Estimates, from a fitted model

For each compound: ML-estimated average volume per atom [Å³]; ML-estimated polycrystalline bulk modulus [GPa]; ML-estimated melting point [kelvin]
Ag2TeWO6 (space group P21/c) = 14.29 49.3 950
PbPd2Nd (space group Fm-3m) = 20.7 91 1454
Na0.94Ti0.7Ni0.3O2 = 10.70 127 1531
Sn4S9 = 22.8 29.0 1006
YPAu = 19.87 106 1738
NdAsH5CO7 = 10.88 44.9 751
BeNClO2F6 = 13.62 12.5 296
CuBP2HPbO9 = 11.29 63 1132
PrSeClO3 = 17.33 56 1136
LiTmNb = 21.8 57 1197
K3In2Au = 36.2 18.0 790
SmP2H2IO6 = 15.28 34.2 945
Gd0.8Bi0.2FeO3 = 11.93 173 1785
ZrHoGe = 22.5 88 2220
GaMnCdF7 = 13.04 73 1086
NdGe2Au2 = 19.79 101 1361